However they are worded, all statements below give machine-learned estimates of the named method's results, not calculations or measurements. Some random noise has been added.

Estimated defect-pair binding energy for Ag at a site normally held by Zr and a single F atom replacing O side by side in zircon, ZrSiO4 (remark: all defects neutral) (surrogate HSE06): about 5.5 eV.
Q: What is the surrogate HSE06 binding energy (cost of moving the two defects far apart, all species neutral) for interstitial Ni next to the Cu-on-Ge substitution in rutile GeO2? A: 3.95 eV.
With exchange and correlation described by surrogate HSE06, the neutral-pair binding energy for Sb substituting for O and the Al_i defect side by side in zircon, ZrSiO4 is 2.9 eV.
With exchange and correlation described by surrogate HSE06, the defect-pair binding energy (all species neutral, positive for attraction) for the Ag interstitial immediately neighbouring one vanadium atom in place of a host B atom in bulk hexagonal BN is 1.79 eV.
The predicted defect-pair binding energy for a pair of adjacent defects in rhombohedral LaAlO3 comprising a vacancy on the O sublattice and substitutional Sn on the Al site (remark: all defects neutral), using surrogate HSE06, is 1.3 eV.
We consider F at an interstitial site directly beside the Nb-on-Al substitution in Al2O3 (R-3c), for which the surrogate HSE06 binding energy (drop in energy from two distant neutral defects to one neutral pair) is about 7.0 eV.
Going by surrogate HSE06, the association energy (energy released on pairing, with all species neutral) for a pair of adjacent defects in bixbyite Sc2O3 comprising Cl at an interstitial site and a single P atom replacing Sc should be 5.1 eV.
The defect binding energy (pair and separate parts all uncharged, positive means bound) obtained with surrogate HSE06 for the nearest-neighbour pair of the Cu_B substitutional defect and one Fe atom in an interstitial position in bulk hexagonal BN is about 5.7 eV.
With exchange and correlation described by surrogate HSE06, the pair binding strength (energy by which the neutral pair lies below its separate neutral constituents) for the nearest-neighbour configuration of a vacancy left by a missing N atom and interstitial Ag in bulk hexagonal BN is about 3.92 eV.
The pair binding energy (energy of the isolated neutral defects minus that of the neutral pair) that surrogate HSE06 assigns to the nearest-neighbour pair of an interstitial Li atom and the Si_O substitutional defect in Al2O3 (R-3c) is 3.3 eV.
The surrogate HSE06 number for the pair stabilization energy (energy saved by combining two neutral defects into a neutral complex) of Si2N2O (Cmc21) with the V_O defect sitting right next to Zr at a site normally held by N is about 2.6 eV.
Based on surrogate HSE06, the neutral-state binding energy for one Ta atom in place of a host Hf atom adjacent to an extra Na atom between lattice sites in HfO2 (Pca21) is estimated at 1.2 eV.
Surrogate HSE06 binding energy for the 1NN complex of C occupying one Ga site with substitutional Pt on the Ga site in InGaAs2 (P-4m2) (remark: all defects neutral): 0.72 eV.
The short answer is that the surrogate HSE06 binding energy (neutral pair relative to its separate neutral parts, positive if bound) for the 1NN complex of a single P atom replacing N with Cd at a site normally held by Si in Si3N4 (P63/m) is 2.2 eV.
The defect-defect binding energy that surrogate HSE06 assigns to a single As atom replacing S adjacent to Al at a site normally held by W in monolayer WS2 (remark: all defects neutral) is 0.7 eV.
